Estimated by a model fitted to DFT

Crystal  Theory  Remark  Result
Au(001) bonded to ZrN(110)  ML-r²SCAN+rVV10  this method has passed no lab check, and failed one on pairs that react  ideal work of separation (W_sep) 2.74 J/m²
NiAl(110) bonded to C54-structured TiSi2(010)  ML-r²SCAN+rVV10  this method has passed no lab check, and failed one on pairs that react  ideal work of separation (W_sep) 2.83 J/m²
TiN(100) on Te(10-10)  ML-r²SCAN+rVV10  this method failed a lab check: work of separation  separation work 0.72 J/m²
Bi(0001) bonded to corundum-structured Al2O3(11−20)  ML-r²SCAN+rVV10  this method failed a lab check: a work of adhesion's change between two substrates  ideal work of separation (W_sep) 0.37 J/m²